Output of a DFT surrogate for materials that may not exist (not simulated directly):

crystal	symmetry	system	theory	remark	result
NbN/GaAs(100) Schottky contact	-	-	ML-r2SCAN with HSE06 band edges	this method failed a lab check	n-type Schottky barrier 0.79 eV
La4Ag2O	I4/mmm	-	ML-r2SCAN	-	rigidity modulus 19.7 GPa
LiCuCdGeS4	Pc	vacancy-mediated Ge self-diffusion, ion charge: 2, path: the easiest	ML-r2SCAN on a learned potential's paths	-	migration energy ΔEm 1.33 eV
Y4Sb3Se	R-3m	(0001) surface	an ML model of the study of adsorption in HSE06 (starting from r2SCAN's structures)	-	Ead of C using HSE06 3.30 eV
(1 3 1)-oriented VTiB3 surface	Cmcm	-	ML-r2SCAN	-	E_vac − EF 4.49 eV
defect pyrochlore CsTaTeO6	Imma	neutral O vacancy, O-rich	ML-r2SCAN	-	formation energy 2.53 eV
BeSnSbAs	Cc	at 300 K	ML-r2SCAN+rVV10	-	κ_lat without phonon-isotope scattering 21.4 W/(m K)
(0 0 1)-oriented Hf3Zr20ScN16 surface	C2/m	-	ML-r2SCAN	-	E_vac − EF 3.57 eV
amorphous Si83B9Sr8 oxynitride with 23% N	-	-	ML-r2SCAN	a learned potential made the glass	static dielectric constant ε0 5.56
Na3In3SnO8	R-3m	(10-11) surface	ML-RPBE	-	RPBE ΔE_ads(*O) 2.73 eV
amorphous Ge33As6Ga61	-	-	an ML model of a learned potential	-	volumetric mass density 4.83 g/cm³
LaAl18AsN11O4	Cmcm	-	ML-r2SCAN	-	plasma frequency 2.47 eV
(4-3-11)-oriented CdB2O4 surface	R-3	-	ML-r2SCAN	-	valence band maximum below the vacuum level 6.65 eV
BaAl2O4	P63	H interstitial, in the growth that favours it most	ML-r2SCAN with HSE06 band edges	further charges may be stable	defect formation energy E^f for a mid-gap Fermi level 1.00 eV
PtO2(100) deposited on CaO(100)	-	-	ML-r2SCAN+rVV10 with HSE06 band edges	-	band offset VBM(PtO2) − VBM(CaO) -0.36 eV
CuNbS4	C2/m	-	ML-HSE06	-	predicted band-gap energy 0.05 eV